Estimated by a model fitted to DFT

a film of K(110) on Ti₂InN(0001) was studied in estimated r2SCAN+rVV10, where its separation work equals 0.93 J/m^2. a film of TiW(110) [bcc (110)] on RbNdS₂(101̄4) was studied in estimated r2SCAN+rVV10 (remark: this method failed a lab check: work of separation), where its separation work equals 1.27 J/m^2. Within estimated r2SCAN+rVV10, P63/mmc Sm(0001) on Pnma Ru4Si3(001) is found to have a separation work of 3.79 J/m^2. Within estimated r2SCAN+rVV10, the interface between Ca(111) and TiB(210) (FeB structure) (remark: this method has passed no lab check, and failed one on pairs that react) is found to have an ideal work of separation (W_sep) of 2.13 J/m^2.